Estimated by a model fitted to DFT

estimated r2SCAN+rVV10 predicts that AgBr(100) grown on BaHCl(001) has an interface separation energy of 0.4 J/m2.
estimated r2SCAN+rVV10 predicts that Nb3Te(111) grown on TiRu(100) has an interface separation energy of 4.6 J/m2.
estimated r2SCAN+rVV10 gives NbAs(001) grown on Ti2AlC(0001) an interface separation energy of 4.3 J/m2.
estimated r2SCAN+rVV10 gives monoclinic BiVO4(010) grown on SrO2(001) an interface separation energy of 0.8 J/m2.
estimated r2SCAN+rVV10 predicts that AgMg(110) on Al-ended LiAlO2(101) (γ-LiAlO2 structure) (remark: this method failed a lab check: a work of adhesion's change between two substrates) has a work of interfacial separation per unit area of 1.6 J/m2.
estimated r2SCAN+rVV10 gives Re(0001) grown on TiAl(001) an interface separation energy of 5.5 J/m2.
estimated r2SCAN+rVV10 gives LuS(100) grown on δ-NbN(100) an interface separation energy of 1.6 J/m2.
estimated r2SCAN+rVV10 predicts that YNi2(111) grown on Hf3AlN(010) has an interface separation energy of 3.7 J/m2.
estimated r2SCAN+rVV10 predicts that YbPd(110) grown on Pt(111) has an interface separation energy of 3.5 J/m2.
estimated r2SCAN+rVV10 predicts that Ti(0001) grown on ZrTe(11-20) has an interface separation energy of 2.8 J/m2.
estimated r2SCAN+rVV10 predicts that Pd(100) grown on PbZrO3(001) (remark: this method failed a lab check: work of separation) has an interface separation energy of 1.5 J/m2.
estimated r2SCAN+rVV10 gives SrRuO3(010) grown on Si3Ge(110) [diamond structure (100)] (remark: this method failed a lab check: work of separation) an interface separation energy of 2.9 J/m2.
estimated r2SCAN+rVV10 gives VRh3(100) grown on HfS2(0001) (remark: this method failed a lab check: work of separation) an interface separation energy of 1.7 J/m2.
estimated r2SCAN+rVV10 predicts that YPt3(100) grown on ZrSi(010) has an interface separation energy of 4.7 J/m2.
estimated r2SCAN+rVV10 predicts that Cd(10-11) grown on BaAgP(10-10) (remark: this method failed a lab check: work of separation) has an interface separation energy of 1.2 J/m2.
estimated r2SCAN+rVV10 gives CaMg2N2(10-11) grown on CaMg2As2(10-11) an interface separation energy of 1 J/m2.
estimated r2SCAN+rVV10 gives Ni5Ge3(110) grown on NbAs(101) an interface separation energy of 2.9 J/m2.
estimated r2SCAN+rVV10 predicts that NiMnSb(100) grown on BaSe(100) (remark: this method failed a lab check: work of separation) has an interface separation energy of 1 J/m2.
estimated r2SCAN+rVV10 gives Y2C3(100) grown on BaMoO4(001) (remark: this method failed a lab check: work of separation) an interface separation energy of 1.5 J/m2.
estimated r2SCAN+rVV10 predicts that P213 CoSi(111) on P63/mmc Tl(10-11) has an interface separation energy of 2 J/m2.
estimated r2SCAN+rVV10 gives TiSi2(001) [Fddd] grown on VNi3(101) an interface separation energy of 4.7 J/m2.
estimated r2SCAN+rVV10 gives Pt(110) grown on tetragonal BaTiO3(110) (remark: this method failed a lab check: work of separation) an interface separation energy of 1.6 J/m2.
estimated r2SCAN+rVV10 predicts that Au(110) grown on LaZn(100) has an interface separation energy of 3.4 J/m2.
estimated r2SCAN+rVV10 predicts that DyH2(111) grown on ZrS2(0001) (remark: this method failed a lab check: work of separation) has an interface separation energy of 1.7 J/m2.
estimated r2SCAN+rVV10 predicts that Cu3Al(021) grown on AgBr(111) (remark: this method failed a lab check: work of separation) has an interface separation energy of 1.2 J/m2.
estimated r2SCAN+rVV10 gives Sr2Ru3O10(10-1) grown on CuS2(100) an interface separation energy of 1.1 J/m2.
estimated r2SCAN+rVV10 predicts that Dy(0001) grown on Mo5Ge3(110) has an interface separation energy of 3.4 J/m2.
estimated r2SCAN+rVV10 predicts that CoGe2(110) grown on TaB2(0001) has an interface separation energy of 4.5 J/m2.
estimated r2SCAN+rVV10 predicts that the Re(0001)/NiSi2(110) (fluorite type) interface (remark: this method has passed no lab check, and failed one on pairs that react) has a work of interfacial separation per unit area of 4.1 J/m2.
estimated r2SCAN+rVV10 predicts that P4/mmm NbIr(101) on Pnma TiSi(001) has an interface separation energy of 3.8 J/m2.
estimated r2SCAN+rVV10 gives Nb(110) grown on NbIr3(110) an interface separation energy of 5.7 J/m2.
estimated r2SCAN+rVV10 predicts that the Ir(001)/TiSi(210) (FeB type) interface (remark: this method has passed no lab check, and failed one on pairs that react) has a work of interfacial separation per unit area of 5.2 J/m2.